# Approximate values from a learned model for possibly hypothetical materials (not simulated directly)

compound, symmetry, system, functional, remark, result
NbTi15N16, Im-3m, -, ML-r2SCAN, -, shear modulus μ 197 GPa
GaN with an a-ScHoO₃ overlayer, -, -, ML-r²SCAN with hybrid band edges, a learned potential made the glass; this method failed a lab check; 4f levels left out, CBM of ScHoO₃ relative to GaN 1.54 eV
Fe(110)/W-terminated W₂B(001), -, -, ML-r²SCAN+rVV10, this method failed a lab check, interfacial cleavage energy 5.48 J/m²
Mn3H9IrRh2, Fmm2, -, ML-r2SCAN, -, bulk modulus K 123 GPa
(310) monoclinic RbPHSe₃ surface, "C2/m, #12", -, ML-r²SCAN+rVV10, -, ionization energy 5.09 eV
orthorhombic Rb₂MnS₂, "Ibam, #72", -, ML-r²SCAN and r²SCAN+rVV10, -, static relative permittivity 6.9
monoclinic Ba₆Ga₅Cu₂Ir₃Pd, "C2/c, #15", -, ML-r2SCAN, -, ΔE_f -0.48 eV/atom
amorphous In5N95, -, -, ML-r²SCAN+rVV10, a learned potential made the glass, mass density 3.59 g/cm³
YCu₅/4H-SiC(0001), -, -, ML-r2SCAN, -, interface energy E_int 1.36 J/m²
trigonal AlGeO₃, "P3̄1m, #162", C_O, ML-HSE06, further charges may be stable, (1-/0) charge transition level above the VBM 3.16 eV
orthorhombic iron triantimonide (FeSb₃), "Cmce, #64", -, ML-r2SCAN, -, plasma energy 1.95 eV
Bi, C2/m, dilute Sn solute, ML-r²SCAN+rVV10, -, dissolution energy from the elemental solute 0.20 eV
(120) orthorhombic ordered AlSb₀.₅As₀.₅ surface, "Pna2₁, #33", -, ML-r²SCAN+rVV10, -, ionization energy 5.30 eV
melt-quenched amorphous Na₁₁Si₄₀Te₂₄Se₂₅, -, -, ML-r²SCAN+rVV10, a learned potential made the glass, formation energy -0.22 eV/atom
Li2MoTe3, Cm, (100) surface, ML-RPBE, -, nitrogen adsorption energy calculated with the RPBE functional 1.46 eV
(0001) rhombohedral Li₂Y₃LuFe₂O₁₂ surface, "R3m, #160", -, ML-r2SCAN, -, surface formation energy 0.86 J/m²
Nd3AsO6, Ibca, -, ML-HSE06, -, ΔE_f -2.91 eV/atom
monoclinic BaSrScSbTe₆, "C2/c, #15", "Si_Sb, in the growth that favours it most", ML-r²SCAN with HSE06 band edges, further charges may be stable, defect formation energy at mid-gap 0.86 eV
melt-quenched amorphous (Ta₂O₅)₀.₇₀₉(HfO₂)₀.₁₇₁(ZrO₂)₀.₁₂, -, -, ML-r²SCAN+rVV10, a learned potential made the glass, elastic modulus (E) 98 GPa
trigonal CsSrLaF₆, "P3, #143", -, ML-PBE0, -, high-frequency dielectric constant 2.24
Y3ScSi3, R3m, -, ML-r2SCAN, without LO-TO splitting, ω_max(Γ) 332 cm-1
Hf₅Ga₃/InAlAs₂(110), -, -, ML-r²SCAN with HSE06 band edges, this method failed a lab check, Schottky barrier Φ_n 0.37 eV
monoclinic antimony phosphate (SbPO₄), "P2₁/m, #11", Se_Sb, ML-r²SCAN+rVV10 with HSE06 band edges, further charges may be stable, (0/1+) charge transition level above the VBM 2.51 eV
trigonal RbY₃O₅, "P31m, #157", -, ML-r²SCAN0, -, static relative permittivity 12.9
(100) triclinic RuAs₃ surface, "P1̄, #2", from the bulk band edges, ML-HSE06, -, ionization energy 5.40 eV
Ba2Ag2NiO2Se2, I4/mmm, "(001) surface, from the bulk band edges", ML-r2SCAN, -, ionization energy 5.32 eV
(0001) trigonal Sr₃AlZrTaO₉ surface, "P3m1, #156", -, ML-r2SCAN, -, surface formation energy 1.44 J/m²
orthorhombic Bi₄MgS₇, "Pnna, #52", -, ML-r²SCAN+rVV10, -, m_h* 1.32 mₑ
MnSb(101̄0) (P6₃/mmc)/GdScO₃(001) (Pnma), -, -, ML-r²SCAN+rVV10 with HSE06 band edges, this method failed a lab check; 4f levels left out, Schottky barrier Φ_n 3.01 eV
"crystalline Nb₃ScC₄/a-ZrO₂ interface, with 4.5 interfacial O atoms per nm²", -, -, ML-r2SCAN, a learned potential made the glass; this method failed a lab check, "effective gate work function φ_m,eff 3.68 eV"
Zn(0001)/zinc blende-structured SiC(110), -, -, ML-r²SCAN+rVV10 with HSE06 band edges, -, Schottky barrier Φ_n 0.56 eV
cubic BaCuSi, "P2₁3, #198", "Vac_Si⁰, Si-rich", ML-LDA, -, formation energy E_f 1.98 eV